Machine-learning estimates for real and hypothetical materials (not calculations)

At the ML-r2SCAN with HSE06's shift level, non-crystalline LaBSiON (27.4 at.% La, 9.7 at.% B, 7.1 at.% Si, 27.9 at.% O and 27.9 at.% N) (remark: a learned potential made the glass; this method failed a lab check) shows a predicted E$_{Tauc}$ of 3.38 eV.
At the ML-r2SCAN+rVV10 with HSE06 band edges level, Pb(111) on a bismite-type Bi$_{2}$O$_{3}$(−101) substrate shows a φ$_{Bn}$ of 1.37 eV.
At the ML-r2SCAN+rVV10 level, monoclinic Tl$_{2}$ZrBr$_{6}$ (P2$_{1}$/c) shows an effective mass of holes of 1.94 m_e.
At the ML-r2SCAN+U level, monoclinic ordered W$_{0.25}$Mo$_{0.75}$O$_{2}$ (C2/m) shows a bulk modulus of 228 GPa.